Neural-network predictions for materials that may not exist:

| Compound | Space group | System | Theory | Remark | Result |
|---|---|---|---|---|---|
| C | P6_3/mmc | In as a dilute alloying solute | ML-r2SCAN+rVV10 | - | solution energy referenced to the solute's elemental chemical potential 7.6 eV |
| Bi6 Br2 Er3 I1 O12 | P-1 | (110) surface plane, from the bulk band edges | ML-HSE06 | 4f levels left out | valence band maximum below the vacuum level 6.2 eV |
| ZrTiSiGe3 | Pmma | - | ML-r²SCAN | - | estimated bandgap 0.0 eV |
| lithium zinc aluminum oxide (LiZn2AlO4) | I-4 | - | ML-r²SCAN | - | electronic dielectric permittivity εel (r2SCAN meta-GGA) 3.3 |